Predictions of a model fitted to DFT for possibly hypothetical materials.

In<sub>3</sub>GaSb<sub>4</sub> [No. 128] by ML-r²SCAN+rVV10 → largest gap in the vibrational density of states (VDOS) 2 1/cm
RaBr<sub>2</sub> [No. 85] by ML-r²SCAN+rVV10 → largest gap in the vibrational density of states (VDOS) 2 1/cm
Rb<sub>4</sub>Na<sub>3</sub>LiPu<sub>4</sub>S<sub>12</sub> [No. 2] by ML-r²SCAN+rVV10 → largest gap in the vibrational density of states (VDOS) 14 1/cm
Ba<sub>2</sub>Sr<sub>6</sub>Mn<sub>3</sub>CoCl<sub>8</sub>O<sub>8</sub> [No. 4] by ML-r²SCAN+U → largest gap in the vibrational density of states (VDOS) 41 1/cm
InSe<sub>6</sub>Cl<sub>3</sub> [No. 167] by ML-r²SCAN+rVV10 → largest gap in the vibrational density of states (VDOS) 20 1/cm
Na<sub>8</sub>GeO<sub>6</sub> [No. 185] by ML-DFT-r2SCAN → largest gap in the vibrational density of states (VDOS) 127 1/cm
NaLi<sub>7</sub>Ti<sub>4</sub>F<sub>24</sub> [No. 164] by ML-DFT-r2SCAN → largest gap in the vibrational density of states (VDOS) 20 1/cm
CaBe2P2 [P-3m1] by ML-DFT-r2SCAN → largest gap in the vibrational density of states (VDOS) 35 1/cm
CaGdF<sub>5</sub> [No. 14] by ML-DFT-r2SCAN → largest gap in the vibrational density of states (VDOS) 0 1/cm
LiAgF3 [Cmmm] by ML-DFT-r2SCAN → largest gap in the vibrational density of states (VDOS) 0 1/cm
U<sub>2</sub>SiS<sub>4</sub> [No. 62] by ML-r²SCAN+rVV10 → largest gap in the vibrational density of states (VDOS) 82 1/cm
CdLa<sub>2</sub>MnSe<sub>5</sub> [No. 140] by ML-r²SCAN+rVV10 → largest gap in the vibrational density of states (VDOS) 23 1/cm
CuAg [No. 148] by ML-DFT-r2SCAN → largest gap in the vibrational density of states (VDOS) 1 1/cm
La11B2C3N4 [P2/m] by ML-DFT-r2SCAN → largest gap in the vibrational density of states (VDOS) 172 1/cm
Ba<sub>6</sub>Cu<sub>3</sub>RuAu<sub>6</sub> [No. 42] by ML-DFT-r2SCAN → largest gap in the vibrational density of states (VDOS) 13 1/cm
Lu<sub>2</sub>OSeCl<sub>2</sub> [No. 176] by ML-DFT-r2SCAN → largest gap in the vibrational density of states (VDOS) 94 1/cm
MgMoO<sub>4</sub> [No. 60] by ML-DFT-r2SCAN → largest gap in the vibrational density of states (VDOS) 52 1/cm
CsAgNpS<sub>3</sub> [No. 63] by ML-r²SCAN+rVV10 → largest gap in the vibrational density of states (VDOS) 33 1/cm
Hf<sub>2</sub>Se [No. 194] by ML-DFT-r2SCAN → largest gap in the vibrational density of states (VDOS) 15 1/cm
ZnInF<sub>5</sub> [No. 15] by ML-r²SCAN+U → largest gap in the vibrational density of states (VDOS) 15 1/cm
Gd<sub>2</sub>OSF<sub>2</sub> [No. 176] by ML-DFT-r2SCAN → largest gap in the vibrational density of states (VDOS) 13 1/cm
Br5Cr2F12 [C2/m] by ML-r²SCAN+U → largest gap in the vibrational density of states (VDOS) 47 1/cm
TmY<sub>2</sub>O<sub>4</sub>F [No. 123] by ML-DFT-r2SCAN → largest gap in the vibrational density of states (VDOS) 11 1/cm
Mg<sub>2</sub>HgS<sub>3</sub> [No. 9] by ML-r²SCAN+rVV10 → largest gap in the vibrational density of states (VDOS) 24 1/cm
Na<sub>2</sub>Ca<sub>5</sub>La<sub>5</sub>Ag<sub>3</sub>Te<sub>15</sub> [No. 2] by ML-DFT-r2SCAN → largest gap in the vibrational density of states (VDOS) 2 1/cm
SrMgF<sub>4</sub> [No. 88] by ML-DFT-r2SCAN → largest gap in the vibrational density of states (VDOS) 51 1/cm
AuSbO<sub>3</sub> [No. 12] by ML-DFT-r2SCAN → largest gap in the vibrational density of states (VDOS) 51 1/cm
TlCr<sub>2</sub>InS<sub>6</sub> [No. 119] by ML-DFT-r2SCAN → largest gap in the vibrational density of states (VDOS) 11 1/cm
K2Mg2Si2O7 [P-31m] by ML-DFT-r2SCAN → largest gap in the vibrational density of states (VDOS) 182 1/cm
BaB<sub>4</sub>O<sub>6</sub>F<sub>2</sub> [No. 9] by ML-DFT-r2SCAN → largest gap in the vibrational density of states (VDOS) 85 1/cm
AuMgS [No. 29] by ML-DFT-r2SCAN → largest gap in the vibrational density of states (VDOS) 25 1/cm
Ca<sub>3</sub>(BO<sub>3</sub>)As [No. 2] by ML-DFT-r2SCAN → largest gap in the vibrational density of states (VDOS) 279 1/cm